Machine-learning estimates, not calculations

Q: What does ML-predicted r2SCAN+rVV10 give for hexagonal Hf(10-11) on a tetragonal Ta2Ni(110) substrate?
A: The work of separation is 4.4 J/m².

Q: What does ML-predicted r2SCAN+rVV10 give for cubic YMg(100) on a rhombohedral Ba3As2O8(01-12) substrate (remark: this method failed a lab check: work of separation)?
A: The work of separation is 1.2 J/m².